# Predictions of a model fitted to DFT for real and hypothetical materials (not calculations)

compound	space group	system	theory	remark	result
Zn(0001)–ML ZrNCl interface	-	-	ML-r2SCAN+rVV10 with HSE06 band edges	this method failed a lab check	electron injection barrier 0.2 eV
SrLaMnO$_4$(130)	Cmcm	-	ML-DFT-r2SCAN	-	N adsorption energy (r2SCAN) 1.1 eV
FrCsBr$_2$	Cmmm	-	ML-DFT-HSE06	-	ε$_{inf}$ 2.6
Rh3SbTe2	P63/mmc	(10-10) surface	ML-RPBE	-	RPBE adsorption energy of H -0.2 eV
MgCdSi$_4$Se$_{10}$	P4/mcc	-	ML-r2SCANh	-	ε$_{inf}$ 4.6
Cs$_3$Fe$_5$MoAu$_2$	P4$_2$/mcm	-	ML-DFT-r2SCAN	-	predicted E$_{gap}$ 0.0 eV
In0.3125Ga0.6875As0.25Sb0.75/Al0.375Ga0.625As0.375Sb0.625 on InP(001)	-	-	ML-HSE06 + SOC	this method failed a lab check	CBM of Al$_{0.375}$Ga$_{0.625}$As$_{0.375}$Sb$_{0.625}$ relative to In$_{0.3125}$Ga$_{0.6875}$As$_{0.25}$Sb$_{0.75}$ 0.4 eV
β-Al$_{0.25}$In$_{0.5}$Ga$_{1.25}$O$_3$–β-Ga$_2$O$_3$ heterointerface on a (001) β-In$_{0.5}$Ga$_{1.5}$O$_3$ substrate	-	-	an ML model of a dielectric-dependent hybrid + SOC	this method failed a lab check	CBM of β-Ga$_2$O$_3$ relative to β-Al$_{0.25}$In$_{0.5}$Ga$_{1.25}$O$_3$ 0.0 eV